# Machine-learning estimates for known or invented materials

ML-r2SCAN+rVV10 predicts that the (-111) surface of C25H24AgN8O3P (space group P1) has an ionization energy of 5.27 eV.

ML-r2SCAN+rVV10 predicts that the (0 1 0) face of Y2S3 (space group Cc, no. 9) has an ionization energy of 5.69 eV.

ML-PBEsol predicts that the (1 0 2) face of MgAl2SnN4 (space group I-42m, no. 121) has an ionization energy of 4.95 eV.

ML-r2SCAN+U+rVV10 gives the (1 0 -1) face of CuZn5O6 (space group C2/m, no. 12) an ionization energy of 5.28 eV.

ML-r2SCAN+rVV10 predicts that the (12-1) surface of Ba2YAg5Te6 (space group Pc) has an ionization energy of 4.85 eV.

ML-r2SCAN+rVV10 predicts that the (0 1 0) face of La3TiSe6 (space group Cmc21, no. 36) has an ionization energy of 4.12 eV.

ML-r2SCAN+rVV10 predicts that the (0 0 1) face of Cd2Sn7Te3I6Br6 (space group P-1, no. 2) has an ionization energy of 5.92 eV.

ML-r2SCAN+rVV10 predicts that the (1 1 -1) face of Ba3Al2Te6 (space group C2/c, no. 15) has an ionization energy of 4.81 eV.

ML-r2SCAN predicts that the (0 2 3) face of Cs2GaAs2 (space group Cmcm, no. 63) has an ionization energy of 2.14 eV.

ML-r2SCAN+rVV10 gives the (111) surface of B2SeS2 (space group Cc) an ionization energy of 5.77 eV.

ML-r2SCAN predicts that the (11-20) surface of K4Mg4VCl14 (space group R-3c) has an ionization energy of 4.27 eV.

ML-r2SCAN gives the (001) surface of RbS2 (space group I-42d) an ionization energy of 3.93 eV.

ML-r2SCAN gives the (0 0 1) face of Li3BaHoO4 (space group C2/m, no. 12) (remark: 4f levels left out) an ionization energy of 3.41 eV.

ML-r2SCAN predicts that the (2 1 0) face of SrYMgSbO6 (space group Pc, no. 7) has an ionization energy of 5.95 eV.

ML-r2SCAN gives the (1 0 2) face of Na2Sn3O7 (space group Pnma, no. 62) an ionization energy of 5.65 eV.

ML-r2SCAN predicts that the (110) surface of Hf15AsO32 (space group P1) has an ionization energy of 5.30 eV.

ML-r2SCAN predicts that the (13-41) face of ordered MgSe0.5S0.5 (space group R3m, no. 160) has an ionization energy of 6.25 eV.

ML-r2SCAN+rVV10 predicts that the (2 0 -1) face of Mg9Sb4P2 (space group C2/m, no. 12) has an ionization energy of 4.13 eV.

ML-r2SCAN+rVV10 predicts that the (10-10) face of Ca4Sb2O9 (space group P-3c1, no. 165) has an ionization energy of 4.89 eV.

ML-r2SCAN+rVV10 gives the (101) surface of ZnZr4Ta2Br12 (space group P-1) an ionization energy of 4.17 eV.

ML-r2SCAN predicts that the (1 3 0) face of SiB2O5 (space group C2221, no. 20) has an ionization energy of 7.95 eV.

ML-r2SCAN+rVV10 gives the (1 0 0) face of K2MgCl4 (space group Fd-3m, no. 227) an ionization energy of 6.96 eV.

ML-r2SCAN gives the (0 2 -3) face of La8YbAl7O24 (space group P-1, no. 2) an ionization energy of 5.76 eV.

ML-r2SCAN predicts that the (0001) surface of Ba2Sr(AsO4)2 (space group R-3m) has an ionization energy of 4.81 eV.